| Formula | Theory | Work of separation without relaxation [J/m^2] |
|---|---|---|
| Cr(110)/single-layer GeSe contact | ML-r²SCAN+rVV10 | 4.43 |